Output of a DFT surrogate (not calculations).

ML-DFT (r2SCAN) run on Ni3Se2 (R32) finished: F_vib(600 K) = -134 meV/atom
ML-DFT (r2SCAN) run on Nd3IO7 (C2221) (remark: 4f levels left out) finished: predicted Eg^dir = 2.64 eV
ML-DFT (r2SCAN) run on Ba2Ni4Sb3As (P-4m2) finished: formation energy E_f calculated with spin–orbit coupling (SOC) = -0.59 eV per atom
ML-r²SCAN+rVV10 with HSE06 band edges run on Na2CdCl4 (I4/mmm), vacancy on the Cl sublattice, Δμ at the growth limit of lowest defect ΔHf (remark: further charges may be stable) finished: charge-state -1 formation energy (EF at the VB maximum) = 5.05 eV